1. In0.0625Al0.125Ga0.8125As0.75P0.25/Al0.1875Ga0.8125As0.125P0.875 on GaP(001): ML-HSE06 + spin-orbit coupling (remark: this method failed a lab check) band offset VBM(first layer) − VBM(second layer) 0.5 eV
2. Ir (Fm-3m), dilute Ni solute: ML-r2SCAN meta-GGA dissolution energy from the elemental solute 0.2 eV